Formula & Symmetry & Case & Functional & Result \\
\hline
Ba₃LaS₄ & Cmmm & - & ML-r2SCAN+rVV10 & elastic constant (C33) 90 GPa \\
CaCeNb₂O₈ & I4̄m2 & - & ML-r2SCAN shifted to the HSE06 gap & onset of direct absorption at 1 per μm 3.58 eV \\
Pd₂VIn (111) surface & Fm3̄m & - & ML-r²SCAN & tensile surface stress averaged over directions 1.25 N/m \\
Zr₃FeGe₃Sn₂ & P6̄2m & - & ML-r²SCAN & Young's modulus 120 GPa \\
LaYHf₂O₇ & Imma & neutral O vacancy & ML-r²SCAN & change of the net moment by a vacancy 0.001 μB \\
CuAg₂Zn₅ & I4/mmm & - & ML-r²SCAN & states at Fermi level 0.221 per eV per atom \\
LaFeAl₉ & P6₃/mmc & - & ML-r²SCAN & plasmonic quality −ε1/ε2 at 633 nm 0.21 \\
Sr₆FeCu & R3̄ & - & ML-r²SCAN & volume 43.0 Å³ per atom \\